# Estimates from a network trained on simulations for known or invented materials

We ran ML-DFT-r2SCAN on Ti$_4$ZnSi (space group I422, #97) and found that its absorptive part of the interband relative permittivity at 3 eV is 13.2.
We ran ML-DFT-r2SCAN on Mg$_6$Al$_8$Zn$_7$Co$_{14}$Au$_2$ (space group P4/mmm, #123) and found that its absorptive part of the interband relative permittivity at 3 eV is 11.7.
We ran ML-DFT-r2SCAN on Y3Co4Cu4Pd3 (space group I4) and found that its absorptive part of the interband relative permittivity at 3 eV is 12.6.
When Tl$_2$Sb$_2$S (space group R$\bar{3}$m, #166) is calculated with ML-r2SCAN+rVV10, the absorptive part of the interband relative permittivity at 3 eV is 20.6.
When ZrVAs$_2$ (space group P$\bar{3}$m1, #164) is calculated with ML-DFT-r2SCAN, the absorptive part of the interband relative permittivity at 3 eV is 12.5.
When Sc$_3$Ru$_3$Sn$_2$Si (space group P$\bar{6}$2m, #189) is calculated with ML-DFT-r2SCAN, the absorptive part of the interband relative permittivity at 3 eV is 19.2.
We ran ML-DFT-r2SCAN on GaRuP2 (space group P21/m) and found that its absorptive part of the interband relative permittivity at 3 eV is 15.5.
We ran ML-DFT-r2SCAN on HoOGe (space group Pnma, #62) and found that its absorptive part of the interband relative permittivity at 3 eV is 8.7.
We ran ML-DFT-r2SCAN on Ga$_{10}$W (space group C2/m, #12) and found that its absorptive part of the interband relative permittivity at 3 eV is 25.0.
When Y$_2$Co$_4$PtAs$_3$ (space group P$\bar{4}$m2, #115) is calculated with ML-DFT-r2SCAN, the absorptive part of the interband relative permittivity at 3 eV is 10.9.
We ran ML-DFT-r2SCAN on MoIrAl$_2$ (space group P4mm, #99) and found that its absorptive part of the interband relative permittivity at 3 eV is 20.1.
We ran ML-DFT-r2SCAN on SrCaGe$_2$Ga$_2$ (space group P$\bar{3}$m1, #164) and found that its absorptive part of the interband relative permittivity at 3 eV is 15.1.
We ran ML-DFT-r2SCAN on Ti$_4$Ir$_3$ (space group P$\bar{1}$, #2) and found that its absorptive part of the interband relative permittivity at 3 eV is 21.2.
When TiPt$_2$Ru (space group P4/mmm, #123) is calculated with ML-DFT-r2SCAN, the absorptive part of the interband relative permittivity at 3 eV is 29.9.
When Sr7MgSc2Cd7 (space group Cc) is calculated with ML-DFT-r2SCAN, the absorptive part of the interband relative permittivity at 3 eV is 6.07.
We ran ML-r2SCAN+rVV10 on Sr$_2$Pd$_3$Te$_4$ (space group Fmmm, #69) and found that its absorptive part of the interband relative permittivity at 3 eV is 8.9.